Surrogate-model predictions

Compound	System	Method	Binding energy (positive if they attract) (between neutral defects) [eV]
polar orthorhombic HfO2	Sc_Hf-Co_i pair	surrogate HSE06	4.11